This document contains no calculations or measurements, only machine-learned estimates of what each named method would give. Some random noise has been added.

We report the ML-predicted HSE06 binding energy (drop in energy from two distant neutral defects to one neutral pair) for substitutional La immediately neighbouring a single Fe atom replacing Si in Si (Fd-3m) as about 1.82 eV.
If you need the pair dissociation energy (energy needed to split the neutral pair into isolated neutral defects) for the nearest-neighbour pair of an extra Zr atom between lattice sites and one Nb atom in place of a host Ge atom in SiGe, ordered as zinc blende (the real alloy is random), ML-predicted HSE06 gives 1.5 eV.
Applied to germanium containing an extra Cu atom between lattice sites attached to a vacant site bordered by one Ga in substitutional positions, ML-predicted HSE06 gives the attachment energy (one extra neutral interstitial joining a neutral cluster, positive if bound) as 3.1 eV.
At the ML-predicted HSE06 level, the neutral binding energy (referenced to the two isolated neutral defects, positive if pairing is favoured) for the first-neighbour pair formed by the F interstitial and the V_S defect in bulk 2H-WS2 is 3.5 eV.
